At the ML-r²SCAN+U level, monoclinic Al2MnCrO6 (space group P2_1/c, no. 14) (at 300 K) shows a lattice component of thermal conductivity (κ_l) of 12.5 W/(m K).
According to ML-DFT (r2SCAN), orthorhombic LaYO3 (space group Pnma, no. 62) (at 300 K) has a lattice component of thermal conductivity (κ_l) of 2.09 W/(m K).
According to ML-r²SCAN+U, Ba3Zn2V4O14F2 (space group C2/m) (at 300 K) has a lattice component of thermal conductivity (κ_l) of 1.52 W/(m K).
At the ML-r²SCAN+rVV10 level, monoclinic ordered Zr0.5Ti0.5Se3 (space group Pm, no. 6) (at 300 K) shows a lattice component of thermal conductivity (κ_l) of 2.96 W/(m K).
According to ML-DFT (r2SCAN), monoclinic TiBeWN4 (space group P2_1/c, no. 14) (at 300 K) has a lattice component of thermal conductivity (κ_l) of 11.4 W/(m K).
According to ML-DFT (r2SCAN), La6NiSn2Se14 (space group P1) (at 300 K) has a lattice component of thermal conductivity (κ_l) of 0.75 W/(m K).
At the ML-DFT (r2SCAN) level, tetragonal NaF2 (space group I4_1/a, no. 88) (at 300 K) shows a lattice component of thermal conductivity (κ_l) of 2.53 W/(m K).
At the ML-DFT (r2SCAN) level, La2GaScO6 (space group P21/c) (at 300 K) shows a lattice component of thermal conductivity (κ_l) of 4.6 W/(m K).
At the ML-r²SCAN+rVV10 level, cubic Na8SnSb4 (space group Fd-3m, no. 227) (at 300 K) shows a lattice component of thermal conductivity (κ_l) of 0.94 W/(m K).
According to ML-r²SCAN+rVV10, orthorhombic K3Mg3SbAs2 (space group Cmme, no. 67) (at 300 K) has a lattice component of thermal conductivity (κ_l) of 2.17 W/(m K).
At the ML-r²SCAN+rVV10 level, monoclinic CdGeSbAs (space group Cc, no. 9) (at 300 K) shows a lattice component of thermal conductivity (κ_l) of 5.0 W/(m K).
At the ML-DFT (r2SCAN) level, CaNP (space group C2) (at 300 K) shows a lattice component of thermal conductivity (κ_l) of 5.2 W/(m K).
According to ML-r²SCAN+U, trigonal Cs3KMn2Cl8 (space group P-3m1, no. 164) (at 300 K) has a lattice component of thermal conductivity (κ_l) of 0.43 W/(m K).
At the ML-r²SCAN+U level, tetragonal Ca10CrOs4O20 (space group I4/m, no. 87) (at 300 K) shows a lattice component of thermal conductivity (κ_l) of 3.53 W/(m K).
According to ML-DFT (r2SCAN), La3YSn4O14 (space group R-3m) (at 300 K) has a lattice component of thermal conductivity (κ_l) of 3.37 W/(m K).
According to ML-DFT (r2SCAN), monoclinic Ba4GeAt4 (space group C2/m, no. 12) (at 300 K) has a lattice component of thermal conductivity (κ_l) of 0.77 W/(m K).
At the ML-DFT (r2SCAN) level, trigonal SrAlGeH (space group P3m1, no. 156) (at 300 K) shows a lattice component of thermal conductivity (κ_l) of 9.1 W/(m K).
At the ML-DFT (r2SCAN) level, Ag2Rb2SO5 (space group P-1) (at 300 K) shows a lattice component of thermal conductivity (κ_l) of 0.71 W/(m K).
According to ML-DFT (r2SCAN), trigonal TaAl9Si2C10 (space group P-3, no. 147) (at 300 K) has a lattice component of thermal conductivity (κ_l) of 24.3 W/(m K).
At the ML-DFT (r2SCAN) level, hexagonal PrCo(CN)6 (space group P6_3/mmc, no. 194) (at 300 K) shows a lattice component of thermal conductivity (κ_l) of 2.26 W/(m K).
At the ML-DFT (r2SCAN) level, monoclinic C7H9N3S (space group P2_1/c, no. 14) (at 300 K) shows a lattice component of thermal conductivity (κ_l) of 1.52 W/(m K).
According to ML-r²SCAN+rVV10, AmOF (space group P4/nmm) (at 300 K) has a lattice component of thermal conductivity (κ_l) of 6.4 W/(m K).
According to ML-DFT (r2SCAN), monoclinic B2CrO6 (space group C2/c, no. 15) (at 300 K) has a lattice component of thermal conductivity (κ_l) of 4.0 W/(m K).
At the ML-DFT (r2SCAN) level, monoclinic Ba2BN2F (space group P2_1/m, no. 11) (at 300 K) shows a lattice component of thermal conductivity (κ_l) of 1.26 W/(m K).
At the ML-r²SCAN+U level, Na14Mn2O9 (space group P-3) (at 300 K) shows a lattice component of thermal conductivity (κ_l) of 3.45 W/(m K).
According to ML-DFT (r2SCAN), monoclinic BaF2 (space group P2_1/c, no. 14) (at 300 K) has a lattice component of thermal conductivity (κ_l) of 2.09 W/(m K).
According to ML-r²SCAN+U, rhombohedral Mn2InCr3O8 (space group R-3m, no. 166) (at 300 K) has a lattice component of thermal conductivity (κ_l) of 24.1 W/(m K).
According to ML-r²SCAN+rVV10, hexagonal YbOBr (space group P-6m2, no. 187) (at 300 K) has a lattice component of thermal conductivity (κ_l) of 9.4 W/(m K).
According to ML-r²SCAN+U, monoclinic PtMnGe2O6 (space group C2/c, no. 15) (at 300 K) has a lattice component of thermal conductivity (κ_l) of 6.5 W/(m K).
At the ML-r²SCAN+rVV10 level, K2MgGaAgAs6 (space group P63/mmc) (at 300 K) shows a lattice component of thermal conductivity (κ_l) of 1.49 W/(m K).
At the ML-r²SCAN+rVV10 level, triclinic Sr7GaSi7Au14Se29 (space group P-1, no. 2) (at 300 K) shows a lattice component of thermal conductivity (κ_l) of 0.47 W/(m K).
At the ML-DFT (r2SCAN) level, Ba5InCuAs5 (space group Fdd2) (at 300 K) shows a lattice component of thermal conductivity (κ_l) of 0.96 W/(m K).